Neural-network predictions for materials that may not exist (not calculations)

[ML-r2SCAN] rhombohedral Ba2TiC17 in R-3: incompressibility = 113 GPa
[ML-r²SCAN+rVV10] rhombohedral LaThSbTe in R3m: incompressibility = 68 GPa